# Approximate values from a learned model for materials that may not exist (not first-principles results)

[ML-r²SCAN] Ni4Al in I4/m: free-carrier plasma frequency = 4.9 eV
[ML-r2SCAN with HSE06's shift] amorphous Ge39Zr32Ta29 oxide (remark: a learned potential made the glass; this method failed a lab check): estimated Tauc optical gap = 5.0 eV
[ML-r2SCAN+rVV10] Hf0.63Ge0.24Si0.13O2 glass (remark: a learned potential made the glass): Young's modulus E = 113 GPa
[ML-r2SCAN+rVV10] Al0.57Y0.29La0.14O1.5 glass (remark: a learned potential made the glass): density = 4.3 g/cc
[ML-r2SCAN+U] Cr1 F21 O3 Tl2 V4 in P1 (remark: without LO-TO splitting): ω_max(Γ) = 1053 cm^-1
[ML-HSE06] Ba2 F2 O9 Ti4 in C2/m, N-for-O substitution (N(O)) (remark: further charges may be stable): acceptor ionization energy (0/-) = 1.9 eV
[ML-HSE06] SnSiB2As4O13 in P21: static dielectric constant κ = 5.5
[ML-r2SCAN+rVV10] ordered Mg0.5Zn0.5O(11-20) surface in R3m, from the bulk band edges: ionization potential = 5.8 eV
[ML-r2SCAN+rVV10] Ta0.61Te0.2Zr0.19O2.305 glass (remark: a learned potential made the glass): Young's modulus E = 86 GPa
[ML-r²SCAN] amorphous Sr43Si43Al14 oxynitride with 24% N (remark: a learned potential made the glass): estimated band gap (tail states included) = 3.1 eV
[ML-r²SCAN] Si0.97Zr0.03O2 glass (remark: a learned potential made the glass): dielectric constant κ (static) = 3.9
[ML-HSE06 with spin–orbit coupling] junction between Al0.6875Ga0.3125As0.4375P0.5625 and Ga0.4375Al0.5625As, (001) orientation, at the in-plane lattice constant of GaAs (remark: this method failed a lab check): conduction band offset ΔE_c (positive if lower in Al0.6875Ga0.3125As0.4375P0.5625) = 0.3 eV